InCdLiP₂ in P4̄m2
functional: ML-r2SCAN+rVV10
mean electron mass: 0.100 electron masses

NaLiSe in Cm
functional: ML-r2SCAN+rVV10
mean electron mass: 0.275 electron masses

WLi₂Cl₆ in R3̄
functional: ML-r2SCAN+U+rVV10
mean electron mass: 4.6 electron masses

NbMn₂TiCsO₉ in R3̄m
functional: ML-r2SCAN meta-GGA
mean electron mass: 2.45 electron masses

NpHoO₄ in P6₃/mmc
functional: ML-r2SCAN meta-GGA
mean electron mass: 3.8 electron masses

Ta2GeO6 in C2/m
functional: ML-r2SCAN+U
mean electron mass: 1.56 electron masses

Ag₂FeV₂F₁₄ in Ima2
functional: ML-r2SCAN+U
mean electron mass: 13.7 electron masses

ordered Na₀.₂₅Li₀.₇₅ClO₄ in Pnma
functional: ML-r2SCAN, without spin-orbit coupling, over all directions
mean electron mass: 0.75 electron masses

In₂AgSbTe₂ in I4̄m2
functional: ML-r2SCAN+rVV10
mean electron mass: 0.050 electron masses

Mo₃Li₆As₂P₄O₂₄ in P1̄
functional: ML-r2SCAN+U
mean electron mass: 14.0 electron masses

BaSi₂PN₅ in P2₁2₁2₁
functional: ML-r2SCAN+rVV10
mean electron mass: 0.97 electron masses

TaCu₂LaBa₂O₈ in P4/mmm
functional: ML-r2SCAN meta-GGA
mean electron mass: 0.90 electron masses

LiHgBr3 in Cmc21
functional: ML-r2SCAN+rVV10
mean electron mass: 0.43 electron masses

YAu3Br8Cl4 in P-43n
functional: ML-r2SCAN meta-GGA
mean electron mass: 1.50 electron masses

TlLaSe₂O₆ in C2/c
functional: ML-r2SCAN meta-GGA
mean electron mass: 1.67 electron masses

Ge₁₆AuSeF₃₇ in P6₃/m
functional: ML-r2SCAN+rVV10
mean electron mass: 5.7 electron masses

TaZrInN₄ in C2/m
functional: ML-r2SCAN meta-GGA
mean electron mass: 0.57 electron masses

ordered Na₀.₇₅K₀.₂₅Cl in Pmmm
functional: ML-r2SCAN+rVV10
mean electron mass: 0.43 electron masses

Ni₄GeO₆ in C2/m
functional: ML-r2SCAN+U
mean electron mass: 0.39 electron masses

VF₅ in Pnma
functional: ML-r2SCAN+U+rVV10
mean electron mass: 13.3 electron masses

(CH₄)₂Ca₃(SeO₄)₃(OH)₂·2H₂O in Cmc2₁
functional: ML-r2SCAN+rVV10
mean electron mass: 4.0 electron masses

MgCrO₅P in C2/c
functional: ML-r2SCAN+U
mean electron mass: 2.32 electron masses

Al4ZnCd7Ag4S16 in P2
functional: ML-r2SCAN meta-GGA
mean electron mass: 0.232 electron masses

C₄H₁₄Cl₂NO₈Sm in P2₁
functional: ML-r2SCAN+rVV10
mean electron mass: 5.9 electron masses